{"formula": "FrCdAuS2", "sg": "Cmme, no. 67", "xc": "ML-r2SCAN + SOC", "CB spin splitting [meV]": 0}
{"formula": "Ti2Sn17S6O31", "sg": "P21, no. 4", "case": "calculated at 300 K", "xc": "ML-r2SCAN+U", "phonon frequency below which 50% of the heat is carried [1/cm]": 33}
{"formula": "Mo2HfFe3", "sg": "R-3m, no. 166", "xc": "ML-r2SCAN meta-GGA", "C11 [GPa]": 321}
{"formula": "Li4Ca3P4", "sg": "Immm, no. 71", "case": "calculated at 300 K", "xc": "ML-r2SCAN+rVV10", "lattice heat conductivity [W/m-K]": 4}